Estimates for ideal, clean interfaces

matlockite-type BaHBr(001) on cubic InSb(100) was studied in ML-predicted r2SCAN+rVV10, where its work of separation per unit area equals 0.47 J/m^2.
rhombohedral PdCoO₂(0001) on SiC(110) (F-43m) was studied in ML-predicted r2SCAN+rVV10 (remark: this method failed a lab check: work of separation), where its work of separation per unit area equals 4.74 J/m^2.
Within ML-predicted r2SCAN+rVV10, cubic VH₂(111) on rhombohedral Y₂C(0001) is found to have a work of separation per unit area of 2.41 J/m^2.
hexagonal NiSb(10-11) on hexagonal Ho(10-10) was studied in ML-predicted r2SCAN+rVV10, where its work of separation per unit area equals 3.32 J/m^2.
Within ML-predicted r2SCAN+rVV10, Pm-3m TmMg(100) on I41/a SrZnF4(001) (remark: this method failed a lab check: work of separation) is found to have a work of separation per unit area of 2.53 J/m^2.
Within ML-predicted r2SCAN+rVV10, trigonal Ni₂In₃(10-10) on trigonal HfTe₂(0001) is found to have a work of separation per unit area of 0.85 J/m^2.
Within ML-predicted r2SCAN+rVV10, K2NiF4-type Ba₂ZrS₄(001) on tetragonal WO₃(001) is found to have a work of separation per unit area of 0.36 J/m^2.
cubic Laves phase YRh₂(111) on α-Ti₃AlC₂(0001) was studied in ML-predicted r2SCAN+rVV10, where its work of separation per unit area equals 3.81 J/m^2.
Within ML-predicted r2SCAN+rVV10, orthorhombic Ba₃P₄(100) on trigonal SrMg₂N₂(0001) is found to have a work of separation per unit area of 0.91 J/m^2.
face-centered cubic Pt(110) on hexagonal WC(10-11) was studied in ML-predicted r2SCAN+rVV10, where its work of separation per unit area equals 5.08 J/m^2.
Within ML-predicted r2SCAN+rVV10, P63/mmc Pr(0001) on P63/mmc GaS(0001) (remark: this method failed a lab check: work of separation) is found to have a work of separation per unit area of 1.52 J/m^2.
cubic ZrB₁₂(100) on hexagonal YB₂(10-11) was studied in ML-predicted r2SCAN+rVV10, where its work of separation per unit area equals 3.41 J/m^2.
Mg(0001) on SiO2(111) (α-cristobalite structure) was studied in ML-predicted r2SCAN+rVV10 (remark: this method failed a lab check: a work of adhesion's change between two substrates), where its interface separation energy equals 0.86 J/m^2.
cubic TiC(100) on cubic RuAl(100) was studied in ML-predicted r2SCAN+rVV10, where its work of separation per unit area equals 5.54 J/m^2.
Within ML-predicted r2SCAN+rVV10, L12 ThRh₃(111) on monoclinic MnPS₃(001) (remark: this method failed a lab check: work of separation) is found to have a work of separation per unit area of 1.77 J/m^2.
Within ML-predicted r2SCAN+rVV10, α-W(110) on cubic Na₂S(110) (remark: this method failed a lab check: work of separation) is found to have a work of separation per unit area of 1.22 J/m^2.
Within ML-predicted r2SCAN+rVV10, CsCl-type VTc(100) on B2 HoHg(111) is found to have a work of separation per unit area of 3.38 J/m^2.
tetragonal TiGa₃(112) on NaCl-type TbAs(100) was studied in ML-predicted r2SCAN+rVV10, where its work of separation per unit area equals 1.44 J/m^2.
B2 YbIn(100) on tetragonal Hf₃Ge(110) was studied in ML-predicted r2SCAN+rVV10, where its work of separation per unit area equals 3.24 J/m^2.
Within ML-predicted r2SCAN+rVV10, hexagonal WC(11-20) on D019 Ti₃Al(0001) is found to have a work of separation per unit area of 5.92 J/m^2.
Re(0001) on SrO(110) (rock salt structure) was studied in ML-predicted r2SCAN+rVV10 (remark: this method failed a lab check: a work of adhesion's change between two substrates), where its interface separation energy equals 1.42 J/m^2.
Within ML-predicted r2SCAN+rVV10, rhombohedral KLuS₂(10-14) on cubic CdSe(110) is found to have a work of separation per unit area of 0.54 J/m^2.
hexagonal NbSi₂(0001) on tetragonal TaO₂(100) was studied in ML-predicted r2SCAN+rVV10, where its work of separation per unit area equals 1.91 J/m^2.
rhombohedral RbTbSe₂(10-14) on orthorhombic LaLuO₃(111) was studied in ML-predicted r2SCAN+rVV10, where its work of separation per unit area equals 0.99 J/m^2.
TaN(10-10) (P-62m) on tetragonal Cr₅B₃(101) was studied in ML-predicted r2SCAN+rVV10, where its work of separation per unit area equals 4.88 J/m^2.
CrB-type TaB(010) on hexagonal NbB₂(0001) was studied in ML-predicted r2SCAN+rVV10, where its work of separation per unit area equals 6.12 J/m^2.
tetragonal TiAl₃(101) on cubic FeRh(110) was studied in ML-predicted r2SCAN+rVV10, where its work of separation per unit area equals 3.69 J/m^2.
Within ML-predicted r2SCAN+rVV10, Fm-3m YP(100) on Fddd TiSi2(001) is found to have a work of separation per unit area of 1.75 J/m^2.
P4/mmm BaNb4O6(001) on P4/mbm Nb3B2(100) was studied in ML-predicted r2SCAN+rVV10, where its work of separation per unit area equals 2.3 J/m^2.
Within ML-predicted r2SCAN+rVV10, hexagonal Co(10-10) on rhombohedral RbTmO₂(10-14) (remark: this method failed a lab check: work of separation) is found to have a work of separation per unit area of 1.07 J/m^2.
Within ML-predicted r2SCAN+rVV10, P4/nmm BaZrN2(001) on R-3m Sr2NI(0001) is found to have a work of separation per unit area of 0.3 J/m^2.
TiAl(101) in contact with PbO(001) (litharge structure) was studied in ML-predicted r2SCAN+rVV10 (remark: this method failed a lab check: a work of adhesion's change between two substrates), where its interface separation energy equals 0.59 J/m^2.